Machine-learning estimates, not calculations

crystal; space group; case; theory; remark; result
rutile germanium oxide; P4_2/mnm; vacancy-carbon pair (V_O–C_i); estimated hybrid DFT (HSE06); -; binding energy (positive if they attract) (v_O(+1) + C_i(+1) → v_O–C_i(+2)) 1.87 eV
m-zirconium oxide; -; sulfur-nitrogen pair (S_O–N_i); estimated hybrid DFT (HSE06); shallow levels aren't counted; transition level below conduction band (-2/-3) 0.01 eV
2H-aluminium nitride; -; antimony-selenium pair (SbAl–SeN); ML-estimated hybrid DFT (HSE06); -; binding energy (positive if they attract) (between neutral defects) 1.28 eV
alpha-quartz silicon(IV) oxide; -; carbon-carbon pair (C_Si–C_i); ML-estimated hybrid DFT (HSE06); -; binding energy (positive if they attract) (C_Si(0) + C_i(+1) → C_Si–C_i(+1)) 2.42 eV
monoclinic HfO2; P21/c; O on Hf's site next to Zr on Hf's site; surrogate hybrid DFT (HSE06); -; binding energy (positive if they attract) (O_Hf(-2) + Zr_Hf(0) → O_Hf–Zr_Hf(-2)) 0.24 eV
4H-carborundum; -; phosphorus-vacancy pair (PC–VSi); ML-estimated hybrid DFT (HSE06); -; binding energy (positive if they attract) (P_C(+1) + v_Si(-1) → P_C–v_Si(0)) 2.44 eV
wurtzite GaN; P63mc; P on N's site next to W on Ga's site; ML-hybrid DFT (HSE06); -; binding energy (positive if they attract) (P_N(0) + W_Ga(0) → P_N–W_Ga(0)) 0.56 eV
corundum (aluminium oxide); -; germanium-fluorine pair (Ge_Al–F_i); ML-estimated hybrid DFT (HSE06); -; binding energy (positive if they attract) (Ge_Al(+1) + F_i(+1) → Ge_Al–F_i(+2)) -0.45 eV
ordered Hf0.5Zr0.5O2; Pc; boron-tungsten pair (BZr–WHf), long-range-ordered alloy; ML-predicted hybrid DFT (HSE06); shallow levels aren't counted; transition level above valence band (-2/-3) 5.01 eV
diamond-cubic germanium; -; antimony-carbon pair (Sb_Ge–C_i); ML-predicted hybrid DFT (HSE06); shallow levels aren't counted; transition level above valence band (0/-1) 0.67 eV
diamond cubic elemental silicon; Fd-3m; cobalt-fluorine pair (Co_i–F_i); ML-estimated hybrid DFT (HSE06); -; binding energy (positive if they attract) (Co_i(+1) + F_i(-1) → Co_i–F_i(0)) 0.95 eV
wurtzite zinc monoxide; P6_3mc; vacancy-lithium pair (V_Zn–Li_i); ML-hybrid DFT (HSE06); shallow levels aren't counted; transition level above valence band (0/-1) 0.41 eV
rutile SnO2; P42/mnm; W on Sn's site next to a vacancy of O; ML-hybrid DFT (HSE06); shallow levels aren't counted; transition level above valence band (+1/0) 2.74 eV
cubic gallium monoarsenide; -; rhenium-iron pair (Re_Ga–Fe_i); ML-hybrid DFT (HSE06); shallow levels aren't counted; transition level above valence band (+2/+1) 0.31 eV
InGaZnO4; P2/m; Ca on Ga's site next to Sn on Ga's site, an ordered alloy; surrogate hybrid DFT (HSE06); -; binding energy (positive if they attract) (Fermi level at the conduction band's bottom) 0.41 eV
β-Ga2O3; C2/m; Li on Ga's site next to interstitial Ga; ML-predicted hybrid DFT (HSE06); shallow levels aren't counted; transition level below conduction band (+2/+1) 3.46 eV
carbon; Fd-3m; silicon-carbon pair (Si_C–C_i); ML-estimated hybrid DFT (HSE06); -; binding energy (positive if they attract) (Fermi level at the valence band's top) 1.29 eV
hexagonal boron nitride; -; tantalum-beryllium pair (Ta_B–Be_i); surrogate hybrid DFT (HSE06); -; binding energy (positive if they attract) (Ta_B(-2) + Be_i(0) → Ta_B–Be_i(-2)) 2.62 eV